Estimated by a model fitted to DFT

Calculations on Pbam Ru5Si3(110) on top of Im-3m Nb(110) with estimated r2SCAN+rVV10 yield a work of separation per unit area of 4.88 J/m^2.
Calculations on C2/m Ni3Sn4(100) on top of P-3m1 TiTe2(0001) with estimated r2SCAN+rVV10 yield a work of separation per unit area of 1.15 J/m^2.
With estimated r2SCAN+rVV10, we obtain for Fd-3m ZrW2(110) on Im-3m Ta(110) a work of separation per unit area of 4.93 J/m^2.
Calculations on Pm-3m BaNbO3(100) on top of Cmce LaOS(111) with estimated r2SCAN+rVV10 (remark: this method failed a lab check: work of separation) yield a work of separation per unit area of 1.84 J/m^2.
With estimated r2SCAN+rVV10, we obtain for P6/mmm AlB2(0001) on top of P4/mbm KAlF4(102) (remark: this method failed a lab check: work of separation) a work of separation per unit area of 0.29 J/m^2.
Calculations on Ta2Si(112) covered by Mo(110) with estimated r2SCAN+rVV10 (remark: this method has passed no lab check, and failed one on pairs that react) yield an interface separation energy of 4.6 J/m^2.
With estimated r2SCAN+rVV10, we obtain for P42/mnm IrO2(100) on top of F-43m InAs(110) (remark: this method failed a lab check: work of separation) a work of separation per unit area of 1.92 J/m^2.
Calculations on Pm-3m LaMg(110) on top of P63/mmc BN(0001) with estimated r2SCAN+rVV10 (remark: this method failed a lab check: work of separation) yield a work of separation per unit area of 0.45 J/m^2.
Calculations on Pm-3m FeRh(110) on Fd-3m Ti2C(100) with estimated r2SCAN+rVV10 yield a work of separation per unit area of 3.59 J/m^2.
Calculations on P42/mnm SnO2(100) on I-42m Ag2BaGeS4(001) with estimated r2SCAN+rVV10 yield a work of separation per unit area of 0.79 J/m^2.
Calculations on Pm-3m BaZrO3(100) on top of I4/mmm Sr4As2O(001) with estimated r2SCAN+rVV10 yield a work of separation per unit area of 1.41 J/m^2.
With estimated r2SCAN+rVV10, we obtain for Fd-3m MgCu2(100) on top of I41/amd Zr9S2(001) a work of separation per unit area of 3.16 J/m^2.
With estimated r2SCAN+rVV10, we obtain for P-421c Pd4S(001) on top of Pbca HfO2(010) (remark: this method failed a lab check: work of separation) a work of separation per unit area of 1.67 J/m^2.
With estimated r2SCAN+rVV10, we obtain for Pm-3n V3Ge(100) on F-43m ZrCoBi(110) (remark: this method failed a lab check: work of separation) a work of separation per unit area of 2.68 J/m^2.
Calculations on I4/mcm TiSb2(110) on top of Aea2 Si2CN4(100) with estimated r2SCAN+rVV10 (remark: this method failed a lab check: work of separation) yield a work of separation per unit area of 1.05 J/m^2.
Calculations on Immm Ti3B4(001) on Fd-3m LaPt2(110) with estimated r2SCAN+rVV10 yield a work of separation per unit area of 3.32 J/m^2.